# Approximate values from a learned model for known or invented materials (not simulated directly)

Crystal  Space group  System  Functional  Remark  (0/1−) thermodynamic transition level above the valence band edge [eV]
Ag$_{8}$Cd$_{4}$Si$_{4}$SeS$_{15}$  Cm, monoclinic  Cu-for-Se substitution  ML-DD-RSH-CAM  further charges may be stable  2.16
Ca$_{5}$ZnO$_{6}$  C2/m, monoclinic  Li-for-Zn substitution  ML-DD-RSH-CAM  further charges may be stable  1.54
CdTeO4  P2/c  Mg on Cd's site  ML-DD-RSH-CAM  further charges may be stable  4.30
Li7N4Cl3  Ibca  Cl vacancy  ML-DD-RSH-CAM  further charges may be stable  3.74
KScO$_{2}$  R-3m, rhombohedral  missing K atom  ML-r2SCAN with HSE06 band edges  further charges may be stable  0.78
AgIn$_{2}$AsS$_{2}$  I-4m2, tetragonal  N-for-S substitution  ML-HSE06 hybrid DFT  further charges may be stable  0.51
AlN  P6$_{3}$mc, hexagonal  C-for-N substitution  ML-PBE0  further charges may be stable  2.02
YSi$_{2}$N$_{3}$  Ima2, orthorhombic  Al-for-Si substitution  ML-DD-RSH-CAM  further charges may be stable  0.43
zinc blende InN  -  Sn-for-In substitution  ML-HSE06 hybrid DFT  further charges may be stable  1.13
Mn$_{5}$Ga$_{6}$O$_{14}$  Cmc2$_{1}$, orthorhombic  Zn-for-Ga substitution  ML-r2SCAN with HSE06 band edges  further charges may be stable  1.12
NaBeP  P4/nmm, tetragonal  missing Na atom  ML-HSE06 hybrid DFT  further charges may be stable  0.00
Ag2InGaSe4  I-4  Ag vacancy  ML-DD-RSH-CAM  further charges may be stable  0.03
ZnSiN2  Pna21  Li on Zn's site  ML-HSE06 hybrid DFT  further charges may be stable  0.51
Sr$_{2}$GdOsO$_{6}$  P2$_{1}$/c, monoclinic  Mg-for-Os substitution  ML-DD-RSH-CAM  further charges may be stable  1.33
Li$_{3}$TaO$_{4}$  C2/c, monoclinic  Ta-on-Li antisite defect  ML-HSE06 hybrid DFT  further charges may be stable  5.13
TeO$_{2}$  P4$_{1}$2$_{1}$2, tetragonal  Sn-for-Te substitution  ML-r2SCAN with HSE06 band edges  further charges may be stable  2.26